Compound	Space group	Functional	Remark	Result
Na2HfS2	R-3m	ML-r2SCAN+rVV10	-	shear modulus 17.0 GPa
trigonal SiO2(01-11) covered by orthorhombic LaAsTe(001)	-	ML-r2SCAN+rVV10 with HSE06 band edges	-	VBO (film relative to the substrate) 4.86 eV
hexagonal Al5C3N(0001)/columbite CaNb2O6(010) interface	-	ML-r2SCAN+rVV10	this method failed a lab check	work per unit area to separate the interface into two free surfaces 1.12 J/m^2
Zr5Al3Sn2Rh10	I4/mmm, No. 139	ML-DFT-r2SCAN	-	shear modulus 56 GPa
melt-quenched amorphous Se-Ta-Si (16 at.% Ta and 14 at.% Si, balance Se)	-	ML-r2SCAN+rVV10	a learned potential made the glass	Young's modulus 20.7 GPa
interface of Cd0.875Mg0.125S0.8125Se0.1875 with ZnSe0.375Te0.625, strained to ZnTe (001)	-	ML-HSE06 with spin–orbit coupling	this method failed a lab check	VBO (first layer relative to the second layer) -1.03 eV
BaGdO	P4/nmm, No. 129	ML-DFT-r2SCAN	-	incompressibility 27.3 GPa
PrAlIn3AgS8	Pna2_1, No. 33	ML-DFT-r2SCAN	without LO-TO splitting	maximum zone-center phonon frequency (no LO-TO splitting) 459 cm-1
Ge3P4	Fd-3m, No. 227	ML-DFT-r2SCAN	-	electronic contribution to the dielectric constant from r2SCAN 14.9
Sc2CuGa3	Pmm2, No. 25	ML-DFT-r2SCAN	-	enthalpy of formation -0.59 eV per atom
YAl3C3	R3m, No. 160	ML-DFT-r2SCAN	-	incompressibility 164 GPa
PN2	Pa-3, No. 205	ML-DFT-HSE06	-	predicted band gap E_g 2.29 eV